Note: every value here is a machine-learned estimate of the named method's result; none was calculated or measured. Some random noise has been added.

[surrogate hybrid DFT (HSE06)] The Eb (neutral defects, positive = bound) for the platinum-tantalum pair (Pt_Ge–Ta_Si) in zinc-blende Si₀.₅Ge₀.₅ (atomically ordered alloy) is about 1.7 eV.
Result for C on Ge's site next to Fe on Ge's site in diamond-cubic Ge (Fd-3m), surrogate hybrid DFT (HSE06) level, pairing energy for neutral defects (energy cost of separating the pair): 0.6 eV.
When the defect in diamond cubic Si (Fd-3m, cubic) made by adding one Zr atom in an interstitial position to the Te4V complex is treated with surrogate hybrid DFT (HSE06), the interstitial detachment energy (cost of moving the added interstitial far from the cluster, all species neutral) is 0.24 eV.
[surrogate hybrid DFT (HSE06)] The total neutral-cluster binding energy for a single SnP3V defect in diamond-cubic Ge (Fd-3m) is 4.6 eV.
According to surrogate hybrid DFT (HSE06), the incremental binding energy (separate cluster and interstitial minus the combined complex, all neutral) for the Fe_i defect bound to a vacancy with one As on neighbouring lattice sites in Si equals 3.5 eV.
The complex binding energy (neutral defects, energy cost of separating the pair) for Sc_{Ge}-Mn_{i} in zinc-blende SiGe (an ordered alloy), according to surrogate hybrid DFT (HSE06), is about 1.52 eV.
For the pairing energy for neutral defects (energy released on pairing) of a vacancy of Si next to Nb on Ge's site in zinc-blende SiGe (F-43m, an ordered alloy), surrogate hybrid DFT (HSE06) yields 2.7 eV.
In this work, the E_bind (neutral defects, positive means attraction) for the complex formed by a Pd substitutional and a Co substitutional in diamond-cubic Ge at the surrogate hybrid DFT (HSE06) level is about 0.44 eV.
Result for H in an interstitial position next to a substitutional Pt impurity at the Ge site in zinc-blende SiGe (F-43m, ordered alloy phase), surrogate hybrid DFT (HSE06) level, association energy (positive = bound) for neutral pair from neutral constituents: 1.63 eV.
Property: binding energy of the complex (> 0 is attractive) for neutral defects; system: Fe on Ge's site next to interstitial Al in zinc-blende SiGe (F-43m, an ordered alloy); surrogate hybrid DFT (HSE06) value: 3.0 eV.
The binding energy (positive means attraction) for neutral pair from neutral constituents obtained with surrogate hybrid DFT (HSE06) for the complex formed by strontium at the germanium position and nitrogen at an interstitial site in zinc-blende Si0.5Ge0.5 (ordered alloy structure) is 2.78 eV.
The predicted binding energy (positive if they attract) (between neutral defects) for Bi_Ge–Scᵢ in zincblende Si₀.₅Ge₀.₅ (ordered alloy), using surrogate hybrid DFT (HSE06), is 0.6 eV.
